Estimates from a network trained on simulations for materials that may not exist (not simulated directly).

With ML-r2SCAN+rVV10, we obtain for CdBr₂(0001) [4H polytype]/ZrMo₂(111) a shortest interatomic distance across the interface of 2.71 Å.
Calculations on Cr₃Si(111)/HoRh(110) with ML-r2SCAN+rVV10 yield a shortest interatomic distance across the interface of 2.39 Å.
Calculations on Cmcm LaRh(010) on Imma SiB3(100), fit 2 with ML-r2SCAN+rVV10 yield a shortest interatomic distance across the interface of 2.08 Å.
Calculations on P63mc CdSe(0001)A on P-4m2 AlInP2(001) [zincblende (100)] with ML-r2SCAN+rVV10 yield a shortest interatomic distance across the interface of 2.56 Å.
With ML-r2SCAN+rVV10, we obtain for Ta(110)/Sr₂Si(001) a shortest interatomic distance across the interface of 2.63 Å.
With ML-r2SCAN+rVV10, we obtain for Pnnm CaCl2(110) on P63/m Ba4Ta2O9(0001), fit 2 a shortest interatomic distance across the interface of 2.32 Å.
Calculations on ScS(100)/Ta₄AlC₃(0001) with ML-r2SCAN+rVV10 yield a shortest interatomic distance across the interface of 2.61 Å.
Calculations on TiPtGe(110)/PrOBr(001) with ML-r2SCAN+rVV10 yield a shortest interatomic distance across the interface of 2.66 Å.
With ML-r2SCAN+rVV10, we obtain for TaC(100)/RbNdO₂(101̄4) a shortest interatomic distance across the interface of 2.06 Å.
With ML-r2SCAN+rVV10, we obtain for La₂Hf₂O₇(110)/MoSe₂(0001) a shortest interatomic distance across the interface of 3.09 Å.
With ML-r2SCAN+rVV10, we obtain for SiGe(110)/WSe₂(0001) a shortest interatomic distance across the interface of 3.40 Å.
With ML-r2SCAN+rVV10, we obtain for W₂C(010)/Cu₂HgGeS₄(110) a shortest interatomic distance across the interface of 2.02 Å.